Estimated by a model fitted to DFT

According to ML-r²SCAN+rVV10, PtCoO2(01-12) [R-3m] deposited on CuAl2(110) [I4/mcm] has an ideal work of separation of 2.9 J/m2.
According to ML-r²SCAN+rVV10, KCl(001) with an Os(0001) overlayer (remark: this method failed a lab check: a work of adhesion's change between two substrates) has an ideal work of separation of 0.4 J/m2.
According to ML-r²SCAN+rVV10, CaMoO4(001) with an Os(0001) overlayer (remark: this method failed a lab check: a work of adhesion's change between two substrates) has an ideal work of separation of 1 J/m2.
According to ML-r²SCAN+rVV10, Nb(100) [Im-3m] deposited on Ca2Si(100) [Pnma] (remark: this method failed a lab check: work of separation) has an ideal work of separation of 1.8 J/m2.
At the ML-r²SCAN+rVV10 level, TaMoN(001) [P4/nmm] deposited on Rb2TeCl6(100) [Fm-3m] (remark: this method failed a lab check: work of separation) shows an ideal work of separation of 0.5 J/m2.
According to ML-r²SCAN+rVV10, HfMo2(111) [Fd-3m] deposited on CoSn2(110) [I4/mcm] has an ideal work of separation of 4.3 J/m2.
At the ML-r²SCAN+rVV10 level, Au(111) [Fm-3m] deposited on PrPt2(110) [Fd-3m] shows an ideal work of separation of 2.7 J/m2.
According to ML-r²SCAN+rVV10, Nb(110) [Im-3m] deposited on Ti2C(100) [Fd-3m] has an ideal work of separation of 3.6 J/m2.
According to ML-r²SCAN+rVV10, TiNiSn(110) [F-43m] deposited on Cu3TaTe4(110) [P-43m] has an ideal work of separation of 1.3 J/m2.
At the ML-r²SCAN+rVV10 level, Cu2SnTe3(101) [Imm2] deposited on NbB(111) [Cmcm] shows an ideal work of separation of 2.3 J/m2.
At the ML-r²SCAN+rVV10 level, I41/a ZrGeO4(112) on I41/amd ZrSiO4(100) shows an ideal work of separation of 1.8 J/m2.
At the ML-r²SCAN+rVV10 level, MgSiN2(100) with a Ga(010) overlayer (remark: this method failed its lab check) shows an ideal work of separation of 1.9 J/m2.
According to ML-r²SCAN+rVV10, ZrMo2(100) [Fd-3m] deposited on BiTi8O7(010) [Cmmm] has an ideal work of separation of 2.6 J/m2.
According to ML-r²SCAN+rVV10, C2/m CuAl(10-1) on Pnma NdBO3(100) (remark: this method failed a lab check: work of separation) has an ideal work of separation of 1.4 J/m2.
According to ML-r²SCAN+rVV10, LaNi2(100) [Fd-3m] deposited on Sb(0001) [R-3m] has an ideal work of separation of 1.8 J/m2.
At the ML-r²SCAN+rVV10 level, SnO(001) [P4/nmm] deposited on Sr2Ta2O7(010) [Cmcm] shows an ideal work of separation of 0.3 J/m2.